{"compound": "orthorhombic NiHg2Ge2Rh2WS12", "space_group": "Pma2", "method": "ML-r²SCAN+rVV10", "predicted VBM–CBM gap [eV]": 0.6}
{"compound": "CuNi2O3", "space_group": "C2/c", "method": "ML-r²SCAN+U", "predicted VBM–CBM gap [eV]": 1.3}
{"compound": "triclinic Ge26H34N2O4", "space_group": "P1", "method": "ML-r²SCAN+rVV10", "predicted VBM–CBM gap [eV]": 2.1}
{"compound": "triclinic MgCO3·5H2O", "space_group": "P-1", "method": "ML-r²SCAN+rVV10", "predicted VBM–CBM gap [eV]": 5.4}